Estimates for ideal, clean interfaces

Calculations on cubic LaRh₂(111) with a rhombohedral Bi(0001) overlayer with surrogate r2SCAN+rVV10 yield an ideal work of separation of 2.1 J m⁻².
Calculations on cubic FeSi(100) with a body-centered cubic Li(100) overlayer with surrogate r2SCAN+rVV10 (remark: this method failed a lab check: work of separation) yield an ideal work of separation of 2.3 J m⁻².